Values estimated by a neural network for materials that may not exist (not simulated directly):

* Si (100) with a V2B3 overlayer: ML-r2SCAN with HSE06 band edges (remark: this method failed a lab check) n-type barrier height 0.52 eV
* N-terminated diamond (110) with a V4As3 overlayer: ML-r2SCAN with HSE06 band edges (remark: this method failed a lab check) n-type barrier height 2.54 eV
* Ga2AsSb (001) with a Hf3Si2 overlayer: ML-r2SCAN with HSE06 band edges (remark: this method failed a lab check) n-type barrier height 0.13 eV
* Ti2N on c-BN(001): ML-r2SCAN with HSE06 band edges (remark: this method failed a lab check) n-type barrier height 3.45 eV
* 6H-SiC (0001) with an YGe overlayer: ML-r2SCAN with HSE06 band edges (remark: this method failed a lab check) n-type barrier height 0.92 eV
* Ni2In3 on O-terminated diamond(001): ML-r2SCAN with HSE06 band edges (remark: this method failed a lab check) n-type barrier height 3.38 eV
* CdTe (110) with an α-FeSi2 overlayer: ML-r2SCAN with HSE06 band edges (remark: this method failed a lab check) n-type barrier height 0.22 eV
* ZnTe (110) with a Nb3Au overlayer: ML-r2SCAN with HSE06 band edges (remark: this method failed a lab check) n-type barrier height 1.06 eV
* CdSe (10-10) with an YPt3 overlayer: ML-r2SCAN with HSE06 band edges (remark: this method failed a lab check) n-type barrier height -0.19 eV
* Si (110) with a Lu5Si3 overlayer, with Be segregation: ML-r2SCAN with HSE06 band edges (remark: this method failed a lab check) n-type barrier height 0.35 eV
* Ni on CdTe(001): ML-r2SCAN with HSE06 band edges (remark: this method failed a lab check) n-type barrier height 0.49 eV
* ZnTe (001) with a Ca5Sb3 overlayer: ML-r2SCAN with HSE06 band edges (remark: this method failed a lab check) n-type barrier height 0.62 eV
* Si (110) with a Hf5Si3 overlayer, with Ca segregation: ML-r2SCAN with HSE06 band edges (remark: this method failed a lab check) n-type barrier height 0.34 eV
* Ge (111) with a ZrGa overlayer: ML-r2SCAN with HSE06 band edges (remark: this method failed a lab check) n-type barrier height 0.50 eV
* GaN (000-1) with a Be5Au overlayer: ML-r2SCAN with HSE06 band edges (remark: this method failed a lab check) n-type barrier height 1.09 eV
* GaN (000-1) with a V3Si overlayer: ML-r2SCAN with HSE06 band edges (remark: this method failed a lab check) n-type barrier height 0.78 eV
* Ga2AsSb (110) with a Gd5Si3 overlayer: ML-r2SCAN with HSE06 band edges (remark: this method failed a lab check; 4f levels left out) n-type barrier height 0.05 eV
* Ti5Si3 on AlP(110): ML-r2SCAN with HSE06 band edges (remark: this method failed a lab check) n-type barrier height 0.53 eV
* 3C-SiC (110) with a ScRu overlayer: ML-r2SCAN with HSE06 band edges (remark: this method failed a lab check) n-type barrier height 0.53 eV
* AlN (10-10) with a Ru2Si overlayer: ML-r2SCAN with HSE06 band edges (remark: this method failed a lab check) n-type barrier height 2.74 eV
* Zr2Rh on Si(111), with segregated N: ML-r2SCAN with HSE06 band edges (remark: this method failed a lab check) n-type barrier height 0.41 eV
* Si (100) with a Ni3Sn4 overlayer, with Pd segregation: ML-r2SCAN with HSE06 band edges (remark: this method failed a lab check) n-type barrier height 0.62 eV
* Ge (100) with a Pt3Zn overlayer: ML-r2SCAN with HSE06 band edges (remark: this method failed a lab check) n-type barrier height 0.66 eV
* ZnSe (001) with a NiAs2 overlayer: ML-r2SCAN with HSE06 band edges (remark: this method failed a lab check) n-type barrier height 1.42 eV
* α-Ga2O3 (0001) with a NiSi overlayer: ML-r2SCAN with HSE06 band edges (remark: this method failed a lab check) n-type barrier height 0.44 eV
* NbCr2 on 3C-SiC(110): ML-r2SCAN with HSE06 band edges (remark: this method failed a lab check) n-type barrier height 0.42 eV
* SiGe (100) with a Ru2B3 overlayer: ML-r2SCAN with HSE06 band edges (remark: this method failed a lab check) n-type barrier height 0.68 eV
* Si (100) with an IrTe2 overlayer: ML-r2SCAN with HSE06 band edges (remark: this method failed a lab check) n-type barrier height 0.58 eV
* Si (111) with a Co2Si overlayer, with Ti segregation: ML-r2SCAN with HSE06 band edges (remark: this method failed a lab check) n-type barrier height 0.44 eV
* 6H-SiC (0001) with a NiSi2 overlayer: ML-r2SCAN with HSE06 band edges (remark: this method failed a lab check) n-type barrier height 0.82 eV
* AlN (000-1) with a Sr5Si3 overlayer: ML-r2SCAN with HSE06 band edges (remark: this method failed a lab check) n-type barrier height 3.19 eV
* PdH on AlGaN2(10-10): ML-r2SCAN with HSE06 band edges (remark: this method failed a lab check) n-type barrier height 1.99 eV